## FSi (P4/nmm), (103) surface
ML-rev-vdW-DF2 results
work function: 4.8 eV

## Y10CuSi3P4 (Cm)
ML-r2SCAN meta-GGA results
plasma frequency: 1.7 eV

## LiTl2YCl6 (P2_1/c)
ML-r2SCAN+rVV10 results
hole mass: 2.0 m_e

## SrSc2O4 (Fd-3m), temperature: 300
ML-r2SCAN meta-GGA results
mean lattice thermal conductivity with one isotope of each element at 300 K by the Boltzmann equation in r2SCAN: 8 W/(m K)

## Gd2WO2 (I4/mmm)
ML-HSE06 hybrid DFT results
estimated band gap: 0.0 eV

## AlGaO3 (Im-3m), O migration by the interstitial mechanism, charge: 3, path: the easiest
ML-r2SCAN on a learned potential's paths results
migration barrier: 0.8 eV

## amorphous Co78Sr22 oxide
ML-r2SCAN with HSE06's shift results
remark: a learned potential made the glass; this method failed a lab check
estimated Tauc gap: 3.7 eV

## Ba2RaSc2Al2Te9 (Cmcm), (001) surface
ML-r2SCAN meta-GGA results
surface energy: 0.4 J/m²

## Rh3Mn on an a-HfO2 substrate
ML-r2SCAN meta-GGA results
remark: a learned potential made the glass
unrelaxed work of separation: 1.8 J/m²

## PdAs2/GaSb (100) Schottky junction
ML-r2SCAN meta-GGA results
interface energy: 0.7 J/m²

## ScMn2B6 (Immm), (121) slab
ML-r2SCAN meta-GGA results
surface energy: 2.2 J/m²

## HgCd2S3 (Fdd2), interstitial Cd
ML-HSE06 hybrid DFT results
remark: further charges may be stable
transition level above valence band (+1/0): 1.5 eV

## Mn6Fe2Te3O18 (Cmm2)
ML-r2SCAN+U results
shear modulus: 62 GPa

## Zr0.37B0.33P0.3O1.985 glass
ML-r2SCAN+rVV10 results
remark: a learned potential made the glass
density: 3.4 g/cm³

## Sr3Bi2Te6P4Pd6 (Imm2)
ML-r2SCAN meta-GGA results
bulk modulus: 58 GPa

## Ba2Ce2O5 (Pbam)
ML-TASK results
estimated band gap: 0.4 eV

## ScHfCoRu (P4mm)
ML-r2SCAN meta-GGA results
plasma frequency: 3.7 eV

## Sb(0001) on ReB2(11−20) (rhenium diboride structure)
ML-r2SCAN+rVV10 results
remark: this method failed a lab check
work of separation: 1.8 J/m²

## In0.14Si0.15Se0.59S0.12 glass
ML-r2SCAN+rVV10 results
remark: a learned potential made the glass
Young's modulus: 18 GPa

## bilayer TaRhTe4
ML-r2SCAN+rVV10 results
remark: this method failed a lab check
work of separation: 0.36 J/m²

## Ca4Nb2O9 (P1), (011) slab
ML-r2SCAN meta-GGA results
ionization potential: 4.9 eV

## LiY3As2TeS (P1)
ML-r2SCAN meta-GGA results
bulk modulus: 62 GPa

## NiHfO4 (I41md), (100) surface
ML-r2SCAN meta-GGA results
adsorption energy of HCOO by r2SCAN: -1.0 eV

## Sc impurity in Pd at T = 550 K
ML-r2SCAN meta-GGA results
free energy of segregation to grain boundaries: -0.1 eV

## Ca8Cd7As6Se6 (Cm), (010) slab
ML-r2SCAN meta-GGA results
surface energy: 0.7 J/m²

## SbAl3O6 (Ia-3)
ML-r2SCAN meta-GGA results
bulk modulus: 193 GPa

## Pmn21 WTe2(001) on Pmc21 InGaN2(010) [wurtzite (10-10)]
ML-r2SCAN+rVV10 with HSE06 band edges results
remark: this method failed a lab check
electron barrier: 0.6 eV

## Bi2P2O7F2 (P3)
ML-r2SCAN meta-GGA results
static dielectric constant: 22

## YAu8Gd7S16 (Pmmn)
ML-r2SCANh results
static dielectric constant: 13

## InGa2Sb3 (Cc), point defect Mg_In
ML-HSE06 hybrid DFT results
remark: further charges may be stable
transition level above valence band (0/-1): 0.0 eV

## monolayer SnS on RuO2(110)
ML-r2SCAN+rVV10 with HSE06 band edges results
remark: this method failed a lab check
electron barrier: 1.2 eV

## cubic Cu3VSe4 (100)/rhombohedral RbNdO2 (10-14) stack
ML-r2SCAN+rVV10 with HSE06 band edges results
remark: 4f levels left out
valence offset (film less substrate): 0.6 eV